Estimates, from a fitted model

# ML-estimated formation enthalpy [eV per atom]; ML-estimated volume per atom [Å³]; ML-estimated highest zone-centre phonon frequency [wavenumbers]; ML-estimated bulk modulus [GPa]; ML-estimated Debye temperature [K]
V<sub>0.99</sub>P<sub>0.01</sub>O<sub>1.01</sub> -2.27, 9.37, 476, 189, 606
Hf(SeO3)2 -1.87, 15.38, 931, 35.0, 254
AlCsS<sub>2</sub> -1.60, 29.9, 519, 21.5, 187
FeNiS2 -0.54, 15.44, 378, 84, 338
Os<sub>7</sub>Mo -0.08, 14.17, 225, 388, 467
Re<sub>2</sub>ScRb<sub>4</sub>F<sub>15</sub> -2.96, 16.44, 637, 29.2, 232
InC<sub>12</sub>O<sub>5</sub> (P2<sub>1</sub>/c) -0.19, 14.28, 2368, 17.7, 271
La<sub>2</sub>Hf<sub>1.34</sub>Zr<sub>0.66</sub>O<sub>7</sub> -3.88, 14.20, 772, 164, 467
Co<sub>0.602</sub>Ni<sub>0.258</sub>Te -0.21, 19.28, 253, 67, 232
WBaS<sub>4</sub> -1.21, 27.3, 489, 28.6, 174
Cu<sub>3</sub>NaS<sub>2</sub> -0.55, 16.32, 308, 55, 269
OP<sub>0.94</sub>V<sub>0.06</sub>N (R3m) -1.36, 12.67, 1403, 60, 549
HfAu3 -0.53, 17.57, 153, 168, 221
Cr<sub>4</sub>BaO<sub>7</sub> -2.53, 11.27, 694, 156, 514
La<sub>2</sub>S<sub>2</sub>O<sub>9</sub> -2.73, 13.15, 1197, 84, 406
Cd<sub>3</sub>K<sub>19</sub>BrO<sub>15</sub> -1.38, 20.2, 489, 37.7, 280
Bi<sub>6</sub>Ba<sub>2</sub>Te<sub>2</sub>S<sub>15</sub> -0.59, 26.8, 354, 33.8, 184
Li2ZrMn5GeN4 -0.69, 11.45, 673, 116, 495
Li2CuF4 -2.65, 10.25, 634, 55, 456
V<sub>3</sub>CeBa 0.10, 23.9, 273, 44.9, 178
PtIn -0.55, 19.33, 179, 138, 234
MgSb (I4<sub>1</sub>/a) -0.37, 27.3, 241, 42.2, 247
ZnRbN -0.15, 19.50, 535, 50, 280
Pd2Sb -0.50, 16.92, 195, 132, 192
ordered K<sub>0.5</sub>Rb<sub>0.5</sub>Br -2.03, 38.7, 116, 14.4, 149
Zr<sub>6</sub>F<sub>4</sub>O<sub>2</sub> -2.64, 14.66, 487, 138, 394
NbSn<sub>1.01</sub>Cu<sub>0.99</sub> (P6<sub>3</sub>/mmc) -0.16, 17.10, 250, 127, 307
HgAs<sub>2</sub> (Pna2<sub>1</sub>) 0.02, 25.3, 265, 44.2, 184
Na₂CoF₆ -2.36, 12.61, 636, 28.9, 305
BrOY -3.31, 20.2, 528, 42.9, 261
Cs<sub>3</sub>Al<sub>13</sub>S<sub>21</sub> -1.47, 24.5, 569, 24.4, 278